crystal; method; interface energy [J/m²]
interface between Ti₃SiC₂ and ZnTe(001); ML-DFT-r2SCAN; -0.8
interface between Au₃In and 4H-SiC(0001̄); ML-DFT-r2SCAN; 1.5
interface between Ta₂AlC and β-Ga₂O₃(100); ML-DFT-r2SCAN; -1.2
interface between Ti₅Sn₃ and BeTe(001); ML-DFT-r2SCAN; 0.5
VPt2 on α-Ga2O3(11-20); ML-DFT-r2SCAN; 1.0
interface between Gd₃Si₅ and AlP(001); ML-DFT-r2SCAN; 0.3
ErH2 on Ge(001); ML-DFT-r2SCAN; 0.4
interface between TiSe and Ge(111); ML-DFT-r2SCAN; 0.8
interface between TiPt₃ and CdSe(101̄0); ML-DFT-r2SCAN; 1.0
interface between LaB₆ and Si(001); ML-DFT-r2SCAN; 1.6
interface between LaSn₃ and InP(001); ML-DFT-r2SCAN; 0.0
interface between Pt₃Zn and β-Ga₂O₃(100); ML-DFT-r2SCAN; 1.8
interface between Sc₅Si₃ and α-Ga₂O₃(0001); ML-DFT-r2SCAN; -4.9
interface between HfAl₃ and GaN(0001̄); ML-DFT-r2SCAN; -0.4
IrSn on AlGaN2(0001); ML-DFT-r2SCAN; 1.6
interface between CrB and InAlP₂(001); ML-DFT-r2SCAN; 1.9